Properties predicted by machine learning for known or invented materials (not simulated directly).

At the ML-DFT-r2SCAN level, Al4Zn9 (P31) shows an interband part of Im ε(ω) at a photon energy of 1.25 eV of 69.

At the ML-DFT-r2SCAN level, Ca2Ir2ZnIn3 (Cm) shows an interband part of Im ε(ω) at a photon energy of 1.25 eV of 24.1.

At the ML-DFT-r2SCAN level, Y₃Ag₂Sr₄ (No. 12) shows an interband part of Im ε(ω) at a photon energy of 1.25 eV of 21.2.

At the ML-r2SCAN+rVV10 level, Sr₂PtGe (No. 160) shows an interband part of Im ε(ω) at a photon energy of 1.25 eV of 16.1.

At the ML-DFT-r2SCAN level, Pd₅B₁₆ (No. 51) shows an interband part of Im ε(ω) at a photon energy of 1.25 eV of 21.5.

According to ML-r2SCAN+rVV10, TaRuSe₄ (No. 38) has an interband part of Im ε(ω) at a photon energy of 1.25 eV of 5.82.

At the ML-DFT-r2SCAN level, Sc6GeAs3S2 (C2/m) shows an interband part of Im ε(ω) at a photon energy of 1.25 eV of 10.0.

According to ML-DFT-r2SCAN, V₂RhCo₆ (No. 12) has an interband part of Im ε(ω) at a photon energy of 1.25 eV of 49.7.

At the ML-DFT-r2SCAN level, CePdGaGe2 (P4/nmm) shows an interband part of Im ε(ω) at a photon energy of 1.25 eV of 28.4.

At the ML-DFT-r2SCAN level, CaLaPt (No. 123) shows an interband part of Im ε(ω) at a photon energy of 1.25 eV of 22.8.

At the ML-DFT-r2SCAN level, Hf4PtPSe2 (Pn-3m) shows an interband part of Im ε(ω) at a photon energy of 1.25 eV of 22.5.

According to ML-DFT-r2SCAN, Hf4ZnAlTe2 (P-6m2) has an interband part of Im ε(ω) at a photon energy of 1.25 eV of 23.0.

At the ML-r2SCAN+rVV10 level, Sr2Ca3HfIrN3 (P3m1) shows an interband part of Im ε(ω) at a photon energy of 1.25 eV of 6.8.

At the ML-DFT-r2SCAN level, Ta3Nb10OsW2 (C2/m) shows an interband part of Im ε(ω) at a photon energy of 1.25 eV of 24.5.

At the ML-DFT-r2SCAN level, Ir₃O (No. 123) shows an interband part of Im ε(ω) at a photon energy of 1.25 eV of 32.9.

At the ML-DFT-r2SCAN level, MoGa (No. 129) shows an interband part of Im ε(ω) at a photon energy of 1.25 eV of 15.5.

At the ML-DFT-r2SCAN level, Mg7Zn2Ga (P3m1) shows an interband part of Im ε(ω) at a photon energy of 1.25 eV of 38.5.

According to ML-DFT-r2SCAN, LaMgP₄ (No. 51) has an interband part of Im ε(ω) at a photon energy of 1.25 eV of 6.2.

At the ML-DFT-r2SCAN level, CdZnB₂As₄ (No. 121) shows an interband part of Im ε(ω) at a photon energy of 1.25 eV of 8.8.

According to ML-DFT-r2SCAN, Nb₂RhGa (No. 47) has an interband part of Im ε(ω) at a photon energy of 1.25 eV of 29.1.

At the ML-DFT-r2SCAN level, Y₄In₅Ni₂ (No. 10) shows an interband part of Im ε(ω) at a photon energy of 1.25 eV of 25.1.

At the ML-DFT-r2SCAN level, La₂TiPt₂In₃ (No. 38) shows an interband part of Im ε(ω) at a photon energy of 1.25 eV of 37.6.

According to ML-DFT-r2SCAN, Ni2CAs (Pbcm) has an interband part of Im ε(ω) at a photon energy of 1.25 eV of 28.6.

At the ML-DFT-r2SCAN level, Sc₂Co₁₂As₇ (No. 174) shows an interband part of Im ε(ω) at a photon energy of 1.25 eV of 29.4.